Sr3Bi4Ir2Pd2 (space group #8) by ML-r2SCAN+rVV10 => shear elastic modulus 23.0 GPa
HgGaScGeAs4 (space group #82) by ML-DFT-r2SCAN => bulk modulus B_0 62 GPa